amorphous Si69Cu31 oxide; ML-r2SCAN+rVV10 (remark: a learned potential made the glass); density: 2.82 g/cm³